Estimates, from a fitted model

Columns: ML-estimated energy gap [electronvolts]; ML-estimated optical dielectric constant
Zn0.89Hg0.11Se is 1.92 6.4
CdSe0.88S0.12 is 1.74 6.1
ScP12 is 0.98 10.6
Ba0.91Ca0.09TiO3 is 3.29 5.3
Ba2InAsSe5 is 2.01 7.0
Cs2Ga3CuSe6 (C2/c, No. 15) is 1.81 4.98
Sr2HoNbO6 is 3.91 4.19
EuBe2Sb2 is 0.59 11.7
As2Sn3O9 (P4bm) is 3.32 3.85
Cs0.08Na0.92GdO2 is 5.53 3.62
BaCu2S0.3O2.7 is 1.79 4.60
Rb2SrGeSe4 is 2.67 4.46
Si0.19Ge0.81 is 0.93 14.6
WTe1.6S0.4 is 0.51 13.8
LiTlIn2S4 (I-42d, No. 122) is 2.52 6.1
K3GaP2 is 1.48 5.4
SrTmAg0.5Cu0.5Se3 is 2.03 6.5
GeCd10P8 is 0.99 12.0
BaI4Cl2 is 2.10 4.28
Ho0.6Dy0.4VO4 is 3.62 4.02
CuPdS1.2I4O10.8 is 1.94 4.08
BaAg2SnHg2Se6 is 1.31 8.4
Rb3LaP2O8 is 7.37 2.70
Te4Bi2Sn2Se (R-3m, No. 166) is 0.34 34.7